ML estimates for possibly hypothetical materials (not simulated directly).

1. Eu11Be6Sn2Ge2Sb17 [P-3]: ML-r²SCAN+rVV10 intraband plasma frequency 0.96 eV
2. Mg$_3$NbRh$_4$ [Pmmm, #47]: ML-PBEsol + spin-orbit coupling ρ(300 K) 14.2 micro-ohm cm
3. melt-quenched amorphous Ga$_{0.57}$S$_{0.43}$: ML-r²SCAN+rVV10 (remark: a learned potential made the glass) modulus of elasticity 65 GPa
4. ordered Zn$_{0.5}$Cd$_{2.5}$As$_2$ [Pbca, #61]: ML-DFT-HSE06 estimated bandgap 0.29 eV